Wherever a method is named below, the value is a machine-learned estimate of what it would give, not a calculation or measurement. Some random noise has been added.

In ML-estimated HSE06, the complex binding energy (sum of the two neutral formation energies minus that of the neutral pair) associated with a defect pair in zinc-blende GaAs with Be at a site normally held by Ga next to the Cl_As substitutional defect is 2.07 eV.
If you need the association energy (energy released on pairing, with all species neutral) for Ba occupying one N site with P on the Si sublattice as its nearest neighbour in orthorhombic Si2N2O, ML-estimated HSE06 gives 4.5 eV.
The predicted binding energy (energy released when two neutral defects form a neutral pair) for As on the O sublattice and interstitial F on neighbouring sites in Ga2O3, using ML-estimated HSE06, is 1.1 eV.
ML-estimated HSE06 predicts the binding energy for CeO2 (Fm-3m) in which the Ce monovacancy has captured the W_i defect (remark: all defects neutral) to be about 8.35 eV.
According to ML-estimated r2SCAN, the segregation energy (best interface site versus semiconductor bulk, negative values favour pile-up) for an extra vanadium atom between lattice sites at the interface of Si(001) with an overlayer of HfIr3 (remark: an idealized interface) equals -2.74 eV.
For an extra Ti atom between lattice sites at the interface between PtZn and Si(001) (remark: an idealized interface), the segregation energy (energy change on moving the dopant from inside the semiconductor to its most stable interface site) expected from ML-estimated r2SCAN is -1.9 eV.
Here the segregation energy for the Ni_i defect at the junction of TaN and Ge(001) (remark: an idealized interface) is given by ML-estimated r2SCAN as -1.6 eV.
At the ML-estimated r2SCAN+rVV10 level, the work of separation for the TiN(001)/ζ-Fe2N-type V2C(110) boundary decorated with 4.6 atoms of C per square nanometre (remark: this method has passed no lab check, and failed one on pairs that react) is 2.7 J/m2.
For W(110) on molybdenum disilicide-type WSi2(110) with 8.5 atoms of Zr per square nanometre trapped beneath the film (remark: not checked against measurements), ML-estimated r2SCAN gives the work of separation (relaxed, with the impurity staying on whichever surface gives the lower energy) as about 3.3 J/m2.
When a pair of adjacent defects in SiGe comprising Zr at a site normally held by Si and one Cu atom in an interstitial position is treated with ML-estimated HSE06, the pair binding strength (energy by which the neutral pair lies below its separate neutral constituents) is about 2.0 eV.
Checked the ML-estimated r2SCAN minimum segregation energy (interface minus semiconductor interior, at the most favourable site) for one Mg atom in place of a host Si atom at the plane of contact between NiGe and SiGe(001) (remark: an idealized interface) and got about -1.9 eV.
ML-estimated HSE06 neutral complex binding energy for a single Mg atom replacing Be paired with Y substituting for Be at nearest-neighbour distance in wurtzite BeO: 0.6 eV.
The ML-estimated HSE06 functional places the pair stabilization energy (energy saved by combining two neutral defects into a neutral complex) for interstitial Pd in the first coordination shell of an extra B atom between lattice sites in SrTiO3 (I4/mcm) at 1.2 eV.
Checked the ML-estimated HSE06 binding energy (separated minus paired, all defects neutral) for Ta at an interstitial site and interstitial Ti side by side in Ge and got about 1.5 eV.
Within ML-estimated r2SCAN, the bulk-to-interface segregation energy for Y2Au (relaxed from COD 2018284) on Ge(001) with substitutional B on the Ge site at the interface (remark: an idealized interface) comes to -0.6 eV.
